A fitted model's guesses for known or invented materials

Pd$_{7}$Se$_{2}$(001) on top of VRh$_{3}$(110), coincidence cell 3 by ML-r2SCAN+rVV10 (remark: this method failed a lab check) => work of separation 3.98 J/m²
BeTeO$_{4}$ (P$\bar{4}$m2) by ML-HSE06, on the structure from r2SCAN => electronic permittivity 3.44
amorphous Fe85B9Ge6 by ML-r²SCAN (remark: a learned potential made the glass) => formation energy 0.08 eV/atom
Sc$_{2}$Sb$_{10}$Se$_{3}$O$_{21}$ (R$\bar{3}$m), calculated at 300 K by ML-r²SCAN => isotopically pure lattice thermal conductivity 1.74 W/(m K)
KTa$_{0.5}$Nb$_{0.5}$O$_{3}$/Ba$_{0.5}$Pb$_{0.5}$TiO$_{3}$ heterojunction (substrate: K$_{0.5}$Ag$_{0.5}$Ta$_{0.75}$Sb$_{0.25}$O$_{3}$(001)) by an ML model of a dielectric-dependent hybrid+SOC (remark: this method failed a lab check) => electron barrier from the first layer into the second 0.14 eV
Tl(0001) on CaO(001) (rock salt structure) by ML-r2SCAN+rVV10 with HSE06 band edges => electron barrier 2.72 eV
Cu$_{2}$CdGeS$_{4}$ (Pmn2$_{1}$), Zn$_\text{Cu}$ defect by ML-r2SCAN with HSE06 band edges (remark: further charges may be stable) => transition level above valence band (+1/0) 1.64 eV
LaSi$_{2}$ on a GaN(0001) substrate by ML-r2SCAN with HSE06 band edges (remark: this method failed a lab check) => electron barrier 0.34 eV
La$_{3}$Zn$_{4}$FeN$_{4}$O$_{4}$ (I4mm) by ML-r²SCAN => electronic permittivity 7.03
WTcS4 (Cmm2), Nb on W's site, in the growth that favours it most by ML-r2SCAN+rVV10 with HSE06 band edges (remark: further charges may be stable) => formation energy with Fermi level in mid gap -0.39 eV
La$_{3}$CoGe$_{3}$ (C2/m) by ML-r2SCAN, quasi-harmonic to first order => mean linear thermal expansion at 300 K by r2SCAN 12.5 10⁻⁶/K
Sc$_{2}$ZrN$_{2}$ (Immm) by ML-r²SCAN => shear modulus 107 GPa
(10$\bar{1}$) Sc$_{5}$TaC$_{6}$ surface (C2/m) by ML-r²SCAN => work function 4.16 eV
La$_{4}$Ir$_{2}$Ag (R$\bar{3}$m) by ML-r²SCAN => energy of formation -0.60 eV per atom
amorphous Zr47Ba31Sn11W11 oxide by ML-r2SCAN with HSE06's shift (remark: a learned potential made the glass; this method failed a lab check) => predicted Tauc gap 4.64 eV
ScAl$_{7}$N$_{8}$ (Cm), C$_\text{N}$ defect by ML-r2SCAN with HSE06 band edges (remark: further charges may be stable) => transition level above valence band (+1/0) 0.96 eV